orthorhombic intermetallic VWCr [Cmcm, no. 63] / ML-DFT-r2SCAN / plasma energy: 5.81 eV
monoclinic Bi3Sc10Sr15As10N2 [C2/m, no. 12] / ML-r2SCAN+rVV10 / plasma energy: 1.19 eV
orthorhombic Sr3Ir4Si4 (strontium iridium silicide) [Immm, no. 71] / ML-DFT-r2SCAN / plasma energy: 3.24 eV
trigonal intermetallic CaTbPd2Ga2 [P-3m1, no. 164] / ML-DFT-r2SCAN / plasma energy: 5.18 eV
monoclinic Mg8Ca2Ge (magnesium calcium germanide) [C2/m, no. 12] / ML-DFT-r2SCAN / plasma energy: 4.20 eV
tetragonal intermetallic LaY2In9 [P4/mmm, no. 123] / ML-DFT-r2SCAN / plasma energy: 5.65 eV
tetragonal intermetallic Hf3In4 [P4/mbm, no. 127] / ML-DFT-r2SCAN / plasma energy: 3.10 eV
orthorhombic intermetallic Ca2Pd2Ag [Immm, no. 71] / ML-DFT-r2SCAN / plasma energy: 4.79 eV
Ni5Pt6Zn [Immm] / ML-DFT-r2SCAN / plasma energy: 5.21 eV
rhombohedral intermetallic Hf2In3Mo [R-3m, no. 166] / ML-DFT-r2SCAN / plasma energy: 3.50 eV
monoclinic Y5PdSe4 (yttrium palladium selenide) [C2/m, no. 12] / ML-DFT-r2SCAN / plasma energy: 2.51 eV
Ag2O3F3 [C2/c] / ML-r2SCAN+rVV10, from the Fermi surface / ⟨ħω_p⟩: 0.94 eV